Approximate values from a learned model.

SrSnO3/PbHfO3 on CaZr0.5Hf0.5O3(001) was studied in an ML model of a dielectric-dependent hybrid + SOC (remark: this method failed a lab check), where its conduction band step from the first layer to the second layer equals 0.4 eV. A (116)-oriented surface of NaHf3P4 [#139] was studied in an ML model of the study of adsorption in HSE06+D4 (starting from r²SCAN's structures), where its HSE06-D4 E_ad of H equals 0.2 eV. In0.0625Ga0.9375As0.8125P0.1875/Ga0.6875In0.3125P, strained to Al0.3125Ga0.6875As (001) was studied in ML-HSE06 + SOC (remark: this method failed a lab check), where its conduction band step from the first layer to the second layer equals 0.2 eV. Within an ML model of a learned potential, Al2O3-SrO-MgO-TiO2 glass (molar ratio 32.5:42.4:21.2:4) is found to have a specific mass of 3.5 g/cc. 1L-MoSe2 in contact with RhTe2 was studied in ML-r²SCAN+rVV10 with HSE06 band edges (remark: this method failed a lab check), where its n-type SBH equals 1.0 eV. Within ML-r²SCAN, Zn6Ge [R-3m] is found to have a heat of formation of 0.1 eV atom⁻¹. CsTlBr3 [#148] was studied in ML-r²SCAN+rVV10, where its heat of formation equals -1.3 eV atom⁻¹. The (100) surface of GaAl4Sb5 [Imm2] was studied in an ML model of the study of adsorption in HSE06+D4 (starting from r²SCAN's structures), where its CO adsorption energy (HSE06+D4) equals -0.7 eV. Y8CH6 [#2] was studied in ML-r²SCAN, where its shear modulus equals 32 GPa. amorphous Sn55Ba27Hf18 oxide was studied in ML-r²SCAN+rVV10 (remark: a learned potential made the glass), where its elastic modulus equals 88 GPa. Within ML-HSE06 on a learned potential's paths, F diffusing interstitially in SiPF7 [#160] (ion charge: -1, path: the easiest) is found to have a migration energy ΔE_m of 0.3 eV. Li2NaVS4 [Pmn21] was studied in ML-r²SCAN, where its effective mass of a hole (m*_h) equals 2.2 m0. Within ML-r²SCAN+D4, WSeO [P-6m2] (temperature: 300) is found to have an isotopically pure average lattice thermal conductivity at 300 K (r2SCAN, BTE) of 90 W/(m K). A substitutional P impurity at the S site in BaCu2HfS4 [#23] (in the growth limit that most favours this defect) was studied in ML-r²SCAN+rVV10 with HSE06 band edges (remark: further charges may be stable), where its defect formation energy at mid-gap equals 1.6 eV. Within ML-r²SCAN with HSE06 band edges, a Ca antisite on the Ba site in Ba7Ca2Mn5O20 [#5] (in the growth limit that most favours this defect) (remark: further charges may be stable) is found to have a defect formation energy at mid-gap of 0.5 eV. Within ML-r²SCAN+rVV10, Nd2B2C2TeSe [#71] is found to have a shear modulus of 48 GPa.